I dissolved in Al at 650 K by ML-r2SCAN → grain boundary segregation free energy -1.78 eV
Al dissolved in Mo at 600 K by ML-r2SCAN → grain boundary segregation free energy -0.24 eV